Li2HgSnSe4 (I-42m) / ML-r²SCAN+rVV10 / vibrational Helmholtz free energy at 100 K: 24.1 meV/atom
Zr2N (No. 136) / ML-r2SCAN meta-GGA / σ_abs/V for a small spherical nanoparticle in water at λ = 700–1350 nm: 7.00 μm²/μm³
SrMgBiF (P4/nmm), F vacancy / ML-HSE06 hybrid DFT (remark: further charges may be stable) / (+/0) thermodynamic transition level below the conduction band edge: 0.35 eV
AuNiGdCa (No. 38) / ML-r2SCAN meta-GGA / wavelength of the reflectance dip: 554 nm
MgSeHI (No. 186) / ML-r²SCAN+rVV10 / estimated smallest direct gap: 3.55 eV
IrTe6Cl3 (No. 167) / ML-r²SCAN+rVV10 / hole mass parallel to the c-axis: 0.76 m_e
Zn4B2ON4 (310) surface (No. 64) / ML-r2SCAN meta-GGA / estimated E_gap at the surface: 1.74 eV
Bi2RaF8 (100) surface (No. 12), from the bulk band edges / ML-r2SCAN meta-GGA / EA: 2.36 eV
MnAtCl (No. 62) / ML-r²SCAN+rVV10 / energy offset ΔE to the next same-spin valence band: 0.012 eV
yttrium disilicide (YSi2) (No. 63) / ML-r2SCAN meta-GGA / bulk resistivity times mean free path along the axis where the product is largest: 29.3 ×10⁻¹⁶ Ω m²
Sr2Cu4BiSb3 (P-4m2) / ML-r2SCAN meta-GGA / interband imaginary permittivity ε″ at 1.5 eV: 5.42
silver niobate (AgNbO3) (No. 8) / ML-r2SCAN meta-GGA / ε0 − ε∞: 38.0
SbOF3 (No. 146) / ML-r²SCAN+SOC / conduction-band spin splitting: 0.0 meV
tungsten ditelluride (WTe2) (No. 194), rhenium replacing tungsten (Re(W)), optimal growth conditions for forming the defect / ML-r²SCAN+rVV10 with HSE06 band edges (remark: further charges may be stable) / E_form at the VBM (q = +1): 0.22 eV
Ti2Mg2XeF14 (No. 2) / ML-r2SCAN meta-GGA / me* along c: 17.1 m_e
film of CaMoO4(101) on KNdS2(0001), fit 3 / ML-r²SCAN+rVV10 with HSE06 band edges (remark: 4f levels left out) / conduction band step from KNdS2 to CaMoO4: -0.69 eV